Estimates, from a fitted model

# ML-estimated thermal conductivity [W m⁻¹ K⁻¹]; ML-estimated modulus of elasticity [GPa]; ML-estimated formation enthalpy [eV/atom]; ML-estimated melting point [kelvins]
HfCoPb is 4.47 150 -0.29 1400
Ag2Ir4MoO12 is 3.38 130 -0.94 1300
Ge4Na6PtS12 is 1.10 32 -0.87 920
ClO10Sr3V3 [#62] is 1.92 75 -2.89 1400
Li2AgAs is 2.29 79 -0.54 1100
ZnCu2Se2 [I4/mmm] is 1.18 63 -0.43 1200
As2CaSn is 2.64 47 -0.62 1100
Bi2Te2.68Se0.32 is 1.06 48 -0.17 860